Predictions of a model fitted to DFT:

BaCaCdTe3 (space group Cmcm) | ML-r2SCAN+rVV10 | hole effective mass: 0.63 m_0
glassy (Al2O3)0.247(TiO2)0.411(Y2O3)0.123(SiO2)0.219 | ML-DFT (r2SCAN) (remark: a learned potential made the glass) | ΔE_f: -3.20 eV/atom
a-Zn0.6Tb0.4O1.2–GaN interface | ML-r2SCAN with hybrid band edges (remark: a learned potential made the glass; this method failed a lab check; 4f levels left out) | conduction-band offset ΔE_c (insulator relative to the semiconductor): 0.13 eV
Al2FeGe (space group Cmc2_1) | ML-DFT (r2SCAN) | estimated band gap: 0.00 eV
MgGa2SiAs4 (space group I-42m), (001) surface | ML-DFT (r2SCAN) | specific surface energy: 0.84 J/m²
a-Dy2Ti2O7–GaN interface | ML-r2SCAN with hybrid band edges (remark: a learned potential made the glass; this method failed a lab check; 4f levels left out) | conduction-band offset ΔE_c (insulator relative to the semiconductor): 1.06 eV
SnCuAg2 (space group Fm-3m), (110) surface plane | ML-RPBE | *OH adsorption energy ΔE from RPBE: 0.46 eV
Mg(ClO2)2·6H2O (space group P42/nmc) | ML-r2SCAN+rVV10 | average electron effective mass: 3.0 m_0